Estimates, from a fitted model

# ML-estimated band gap [eV]; ML-estimated Debye θ [kelvins]; ML-estimated thermal conductivity [W/(m K)]; ML-estimated electronic dielectric constant
Ca5La14O26: 5.18, 385, 2.3, 4.20
Cu3ISb6Se10: 0.98, 181, 0.72, 13.8
Si0.76Ge0.24Br4 (P2/c): 3.84, 115, 0.67, 3.38
OTe2Zn3: 1.42, 251, 2.7, 7.1
Ba2Mg0.9Fe0.1MoO6: 1.82, 452, 3.7, 4.62
Ba3C3F2K2O9: 6.10, 311, 1.2, 2.56
rhombohedral GaMnO2 (R-3m): 2.60, 450, 19, 4.65
CsFeHgS3: 1.47, 163, 0.8, 5.3